Surrogate-model predictions (not simulated directly)

Compound; Method; Remark; Static dielectric constant
Si40Te33Se27 glass; ML-r2SCAN meta-GGA; a learned potential made the glass; 8.5
amorphous Ge49Co42Ta9 oxide; ML-r2SCAN meta-GGA; a learned potential made the glass; 9.5
53.2HfO2-40.4SiO2-6.4Ta2O5 glass (mol%); ML-r2SCAN meta-GGA; a learned potential made the glass; 11.0
amorphous Ga59Al41 oxynitride with 50% N; ML-r2SCAN meta-GGA; a learned potential made the glass; 11.2